Machine-learning estimates, not calculations

## C2/m Nb2Se(001) on I41md TaAs(001)
estimated r2SCAN+rVV10 results
separation work: 3.02 J/m²

## Pm-3m SrTiO3(110) on Fd-3m La2Hf2O7(110)
estimated r2SCAN+rVV10 results
separation work: 0.79 J/m²

## CuZn(110) on ZrO2(100) (polar orthorhombic hafnia structure)
estimated r2SCAN+rVV10 results
remark: this method failed a lab check: a work of adhesion's change between two substrates
ideal work of separation (W_sep): 0.96 J/m²

## trigonal CaCd2As2(0001) deposited on rhombohedral Sb2Te2Se(0001)
estimated r2SCAN+rVV10 results
separation work: 0.51 J/m²

## Fm-3m LiF(100) on Pa-3 RuTe2(110)
estimated r2SCAN+rVV10 results
separation work: 0.2 J/m²

## tetragonal Nb4N5(001) deposited on trigonal HfTe2(0001)
estimated r2SCAN+rVV10 results
separation work: 0.87 J/m²

## tetragonal SnO(001) deposited on orthorhombic Zn2SnO4(001) [spinel (100)]
estimated r2SCAN+rVV10 results
separation work: 0.64 J/m²

## α-Ti2Se(100) deposited on cubic Laves phase MgCu2(110)
estimated r2SCAN+rVV10 results
separation work: 2.88 J/m²